- glassy Al2O3–SiO2–HfO2 (61.3 mol% Al2O3, 32.3 mol% SiO2, 6.5 mol% HfO2): ML-r²SCAN+rVV10 (remark: a learned potential made the glass) material density 3.32 g/cm^3
- a-Ge0.22Se0.06S0.72: ML-r2SCAN (remark: a learned potential made the glass) static relative permittivity 5.45
- Ti(0001) on OsO2(101) (rutile structure): ML-r²SCAN+rVV10 (remark: this method failed a lab check) reversible work per unit area to separate the interface into two free surfaces 5.97 J/m^2
- monoclinic Ba3 In2 P4(111) surface [C2/c]: ML-r²SCAN+rVV10 valence band maximum below the vacuum level 3.58 eV
- rhombohedral Bi2 Lu2 O3 S3 [R3m]: ML-PBEsol, on the structure from r²SCAN+rVV10 high-frequency dielectric constant 9.2
- orthorhombic Co1 Se5 Ti2 [Cmcm]: ML-r²SCAN+rVV10 modulus of rigidity (G) 22.9 GPa
- orthorhombic B3 Mo2 Ni1 W1(001) surface [Cmcm]: ML-RPBE CO adsorption energy (RPBE) -1.97 eV
- trigonal Ca1 I1 O6 Y1 [P-31c], neutral O vacancy (V_O), O-rich: ML-PBEsol E_f 2.20 eV